Values estimated by a neural network for possibly hypothetical materials

## Cs(NH3)2Cl [C2/c]
ML-HSE06 results
estimated lowest direct bandgap: 5.96 eV

## Ca2CdTe3 [Imm2]
ML-HSE06 results
estimated lowest direct bandgap: 2.86 eV

## tetragonal Br2Cs2F4W [I4/mmm, #139]
ML-r²SCAN+U+rVV10 results
estimated lowest direct bandgap: 2.39 eV

## triclinic C12H12Cl2CuBr4O10 [P-1, #2]
ML-HSE06 results
estimated lowest direct bandgap: 3.00 eV

## K4SbAs3 [P21/m]
ML-r²SCAN+rVV10 results
estimated lowest direct bandgap: 0.94 eV

## triclinic C10H9CdNO8 [P-1, #2]
ML-r²SCAN+rVV10 results
estimated lowest direct bandgap: 3.03 eV

## monoclinic Al5GeHf4LiO23Sr5 [P2/m, #10]
ML-HSE06 results
estimated lowest direct bandgap: 5.85 eV

## orthorhombic F2O4Rb5Sb [Amm2, #38]
ML-HSE06 results
estimated lowest direct bandgap: 4.54 eV

## TlLiThTe3 [Cmcm]
ML-HSE06 results
estimated lowest direct bandgap: 2.07 eV

## Sc2HfN2Se2 [P42/m]
ML-r2SCAN results
estimated lowest direct bandgap: 1.33 eV

## monoclinic C12H12N2O4S2 [C2/c, #15]
ML-r²SCAN+rVV10 results
estimated lowest direct bandgap: 2.78 eV

## triclinic Ba2Cd2OS3 [P-1, #2]
ML-HSE06 results
estimated lowest direct bandgap: 3.00 eV

## rhombohedral CdIn4P4Se [R3m, #160]
ML-HSE06+D3 results
estimated lowest direct bandgap: 1.34 eV

## orthorhombic Ge4MnO10 [Pnnm, #58]
ML-HSE06 results
estimated lowest direct bandgap: 3.09 eV

## rhombohedral Mn3O7Zn [R-3, #148]
ML-HSE06 results
estimated lowest direct bandgap: 3.56 eV

## monoclinic Cu2Fe2O5 [C2, #5]
ML-r²SCAN+U results
estimated lowest direct bandgap: 1.29 eV

## Sr2PoRuO6 [Fm-3m]
ML-HSE06 results
estimated lowest direct bandgap: 1.47 eV

## monoclinic HfS3SeSn2 [P2_1/c, #14]
ML-r²SCAN+rVV10 results
estimated lowest direct bandgap: 1.04 eV

## rhombohedral B2BaH6 [R3m, #160]
ML-r²SCAN+rVV10 results
estimated lowest direct bandgap: 4.37 eV

## tetragonal O6SiZr2 [I-42d, #122]
ML-HSE06 results
estimated lowest direct bandgap: 5.85 eV

## hexagonal CoK3O3 [P6_3/m, #176]
ML-r²SCAN+U results
estimated lowest direct bandgap: 2.37 eV

## rhombohedral PtS3Sn [R3c, #161]
ML-r²SCAN+rVV10 results
estimated lowest direct bandgap: 0.77 eV

## monoclinic K2LaNpS4 [P2/m, #10]
ML-HSE06 results
estimated lowest direct bandgap: 1.86 eV

## Rb2Co3F8 [C2/m]
ML-HSE06 results
estimated lowest direct bandgap: 4.84 eV

## monoclinic F2LiS2Ta [P2_1/c, #14]
ML-r2SCAN results
estimated lowest direct bandgap: 2.17 eV

## Cd11Cu3MoWO20 [Pm]
ML-GW (G₀W₀@r²SCAN) results
estimated lowest direct bandgap: 1.78 eV

## trigonal B2InO6Rh [P-31c, #163]
ML-HSE06 results
estimated lowest direct bandgap: 4.01 eV

## NH4Na(H2PO4)2 [P21/c]
ML-HSE06 results
estimated lowest direct bandgap: 7.40 eV

## Cs3Y6Tl4As3S12 [P21]
ML-GW (G₀W₀@r²SCAN) results
estimated lowest direct bandgap: 1.96 eV

## ZrGe2N4 [C2/m]
ML-r2SCAN results
estimated lowest direct bandgap: 1.97 eV

## tetragonal Ba4O10Sn3 [I4/mmm, #139]
ML-r2SCAN results
estimated lowest direct bandgap: 2.43 eV

## rhombohedral ordered RaTe0.5S0.5 [R-3m, #166]
ML-HSE06 results
estimated lowest direct bandgap: 2.76 eV